In place of calculations or measurements, all entries below give a machine-learned model's estimate of what the named method would yield. Some random noise has been added.

Next is Br substituting for Sb immediately neighbouring one Cu atom in an interstitial position in GaSb (F-43m), where surrogate HSE06 puts the neutral binding energy (referenced to the two isolated neutral defects, positive if pairing is favoured) at about 0.5 eV.
We consider Br on the Te sublattice immediately neighbouring one Na atom in an interstitial position in ZnTe (F-43m) (remark: all defects neutral), for which the surrogate HSE06 binding energy is 0.59 eV.
According to surrogate HSE06, the pairwise binding energy for one O atom adsorbed on the sheet directly beside the W_Mo substitutional defect in monolayer MoSe2 (remark: all defects neutral) equals about 1.0 eV.
Based on surrogate HSE06, the pair binding energy (neutral charge states, negative if unbound) for substitutional Ga on the B site and one Si atom in place of a host N atom side by side in cubic BN is estimated at about -1.00 eV.
Surrogate HSE06 | Cl at a site normally held by O directly beside a single Y atom replacing Ge in GeO2 (P42/mnm) | pair binding strength (energy by which the neutral pair lies below its separate neutral constituents) | 3.9 eV
Modelling substitutional Ni on the Si site with P at a site normally held by C as its nearest neighbour in 4H-SiC with surrogate HSE06, one finds that the pair stabilization energy (energy saved by combining two neutral defects into a neutral complex) is 3.7 eV.
For bulk hexagonal BN containing one Sb atom in place of a host B atom and Li substituting for B as nearest neighbours, we find the surrogate HSE06 defect binding energy (pair and separate parts all uncharged, positive means bound) to be 5.02 eV.
The surrogate HSE06 prediction for the pair binding energy of bixbyite In2O3 with one Na atom in an interstitial position sitting right next to Br substituting for O (remark: all defects neutral) is -0.3 eV.
The short answer is that the surrogate HSE06 pair binding energy (energy of the isolated neutral defects minus that of the neutral pair) for a defect pair in bixbyite Y2O3 with interstitial S next to substitutional As on the Y site is 4.6 eV.
The short answer is that the surrogate HSE06 binding energy (neutral pair relative to its separate neutral parts, positive if bound) for the nearest-neighbour pair of a vacancy on the Zr sublattice and substitutional B on the Zr site in HfZrO4 (Pc) is about -0.2 eV.
